All results below come from a machine-learned surrogate that estimates what the named method would give; none is a calculation or measurement. Some random noise has been added.

Within the estimated r2SCAN approximation, the relaxed separation work (lower of the values for leaving the impurity on the film or on the substrate) for an overlayer of Cu3Au(111) on rutile-type TiO2(110) with N at an areal density of 7.3 nm^-2 at the buried interface (remark: not checked against measurements) takes the value about 0.05 J/m2.
In the estimated HSE06 description of a complex of Pd at an interstitial site and the Na interstitial at nearest-neighbour separation in anatase TiO2, the pair stabilization energy (energy saved by combining two neutral defects into a neutral complex) is 0.5 eV.
The estimated HSE06 number for the pairing energy (isolated neutral defects minus neutral pair, positive if bound) of Zr at a site normally held by Si with the Ni_Si substitutional defect as its nearest neighbour in Si (Fd-3m) is 1.7 eV.
Estimated HSE06 | a single Cl interstitial next to substitutional Cl on the O site in La2O3 (P-3m1) | pair dissociation energy (energy needed to split the neutral pair into isolated neutral defects) | about 2.8 eV
For the incremental interstitial binding energy for a vacant site bordered by one Zn in substitutional positions in Si (Fd-3m) after capturing a single W interstitial (remark: all defects neutral), the estimated HSE06 value is 2.6 eV.
Here the neutral complex binding energy for the nearest-neighbour configuration of a single As atom replacing Se and the La-on-Zn substitution in zinc-blende ZnSe is given by estimated HSE06 as 2.4 eV.
For the pair binding energy (energy of the isolated neutral defects minus that of the neutral pair) for Cu on the Ge sublattice and one B atom in an interstitial position side by side in SiGe, the estimated HSE06 value is 3.2 eV.
Density functional theory with estimated HSE06 puts the binding energy for SiGe, ordered as zinc blende (the real alloy is random) containing N on the Ge sublattice and Pd substituting for Ge as nearest neighbours (remark: all defects neutral) at 1.6 eV.
For a system consisting of the C_i defect sitting between the Ca5Si3 film and the Ge(111) surface (remark: an idealized interface), the estimated r2SCAN interface segregation energy is -1.5 eV.
Within the estimated r2SCAN approximation, the bulk-to-interface transfer energy (dopant energy at the best interface site minus that in the semiconductor) for one B atom in an interstitial position at the interface between V and Si(110) (remark: an idealized interface) takes the value -3.5 eV.
The short answer is that the estimated HSE06 binding energy (separated minus paired, all defects neutral) for the 1NN complex of one Mo atom in an interstitial position with As occupying one In site in InP is 1.7 eV.
The short answer is that the estimated HSE06 defect-pair binding energy (all species neutral, positive for attraction) for a single Ru interstitial next to the Cr_Ti substitutional defect in rutile TiO2 is about 2.8 eV.
